These calculated values have been blurred a little, so none is exact

We ran approximate r²SCAN on interstitial titanium (Ti<sub>i</sub>) diffusion in monoclinic HfO<sub>2</sub> (#14) (q = +2) (remark: If the spin changes on the way, to 2 unpaired electrons, the barrier in r2SCAN could be as low as 2.66 eV; If the spin changes on the way, to 2 unpaired electrons, the barrier in HSE06 could be as low as 2.61 eV) and found that its migration barrier (along [1 0 1]) is 2.91 eV.